Estimates, from a fitted model

Columns: ML-estimated direct gap [eV]; ML-estimated melting point [K]; ML-estimated band gap [eV]
RbAlCl4 is 7.51 550 7.31
Tl0.96Ga0.04Se is 0.88 810 0.86
Fe(OCs)₂ [P3̄m1, trigonal] is 2.53 1100 2.23
KAl₂BiAs₂Se₈ is 1.81 890 1.53
ZnAl₀.₇₄Ga₁.₂₆O₄ is 5.57 2000 5.16
Co₀.₉₆Ag₀.₀₄O is 2.49 1800 2.68
NbAg₃S₄ is 2.91 1100 2.44